Machine-learning estimates, not calculations

| Formula | Functional | Remark | Result |
|---|---|---|---|
| tetragonal ruthenium dioxide (110) covered by cubic titanium carbide (100) | ML-estimated r2SCAN+rVV10 | - | work of separation per unit area 3.06 J m-2 |
| orthorhombic HfGeTe4 (010) covered by tetragonal TiGa3 (112) | ML-estimated r2SCAN+rVV10 | this method failed a lab check: work of separation | work of separation per unit area 0.57 J m-2 |
| cubic rhodium silicide (100) covered by cubic TiRu (100) | ML-estimated r2SCAN+rVV10 | - | work of separation per unit area 4.01 J m-2 |
| cubic silver bromide (100) covered by cubic rubidium germanium iodide (110) | ML-estimated r2SCAN+rVV10 | - | work of separation per unit area 0.26 J m-2 |
| rhombohedral arsenic (0001) covered by orthorhombic ruthenium diboride (001) | ML-estimated r2SCAN+rVV10 | - | work of separation per unit area 1.7 J m-2 |
| orthorhombic thallium(III) fluoride (010) covered by hexagonal Mo2GaC (10-12) | ML-estimated r2SCAN+rVV10 | this method failed a lab check: work of separation | work of separation per unit area 2.96 J m-2 |
| rhombohedral cuprous chromite (1-102) covered by orthorhombic tetraindium triselenide (010) | ML-estimated r2SCAN+rVV10 | - | work of separation per unit area 0.5 J m-2 |
| cubic lutetium monosulfide (100) covered by hexagonal Ti2GaN (0001) | ML-estimated r2SCAN+rVV10 | - | work of separation per unit area 2.3 J m-2 |
| hexagonal silver cobalt oxide (0001) covered by tetragonal pentatantalum trisilicide (101) | ML-estimated r2SCAN+rVV10 | this method failed a lab check: work of separation | work of separation per unit area 3.27 J m-2 |
| lithium niobate (11−20) (lithium niobate type) covered by iron (110) | ML-estimated r2SCAN+rVV10 | this method failed a lab check: a work of adhesion's change between two substrates | interface separation energy 1.5 J m-2 |
| cubic sodium telluride (111) covered by cubic FeNi3 (100) | ML-estimated r2SCAN+rVV10 | this method failed a lab check: work of separation | work of separation per unit area 0.9 J m-2 |
| hexagonal molybdenum monocarbide (11-20) covered by cubic vanadium nitride (100) | ML-estimated r2SCAN+rVV10 | - | work of separation per unit area 3.39 J m-2 |
| P63mc ZnS(10-10) on Fm-3m Cs2SnCl6(111) | ML-estimated r2SCAN+rVV10 | - | work of separation per unit area 0.28 J m-2 |
| O-ended PtCoO2 (01−11) (delafossite type) covered by magnesium (0001) | ML-estimated r2SCAN+rVV10 | this method has passed no lab check, and failed one on pairs that react | interface separation energy 3.18 J m-2 |
| cubic aluminum phosphide (100) covered by cubic TiRu (110) | ML-estimated r2SCAN+rVV10 | this method failed a lab check: work of separation | work of separation per unit area 2.88 J m-2 |
| tetragonal lanthanum oxychloride (001) covered by orthorhombic nickel monosilicide (001) | ML-estimated r2SCAN+rVV10 | this method failed a lab check: work of separation | work of separation per unit area 0.41 J m-2 |
| orthorhombic chrome carbide (001) covered by hexagonal strontium (10-11) | ML-estimated r2SCAN+rVV10 | - | work of separation per unit area 1.87 J m-2 |
| Fd-3m PrMg2(110) on Pm-3m TiRu(110) | ML-estimated r2SCAN+rVV10 | - | work of separation per unit area 2.97 J m-2 |
| tetragonal BaNb4O6 (100) covered by cubic HoHg (100) | ML-estimated r2SCAN+rVV10 | - | work of separation per unit area 2.91 J m-2 |
| tetragonal indium bismuthide (102) covered by tetragonal tin (110) | ML-estimated r2SCAN+rVV10 | - | work of separation per unit area 0.67 J m-2 |
| orthorhombic dinickel silicide (100) covered by orthorhombic FeAl6 (111) | ML-estimated r2SCAN+rVV10 | - | work of separation per unit area 3.81 J m-2 |
| cubic Li2AgSb (110) covered by rhombohedral nickel subsulfide (01-12) | ML-estimated r2SCAN+rVV10 | this method failed a lab check: work of separation | work of separation per unit area 1.48 J m-2 |
| cubic ScNi2 (111) covered by trigonal palladium ditelluride (0001) | ML-estimated r2SCAN+rVV10 | - | work of separation per unit area 2.68 J m-2 |
| orthorhombic calcium bromide (100) covered by rhombohedral PtCoO2 (11-20) | ML-estimated r2SCAN+rVV10 | this method failed a lab check: work of separation | work of separation per unit area 0.71 J m-2 |